Estimated by a model fitted to DFT

When a SrPd5 (0001) [P6/mmm]/Al (111) [Fm-3m] stack is calculated with ML-predicted r²SCAN+rVV10, the work of separation (WoS) is 4.4 J m⁻².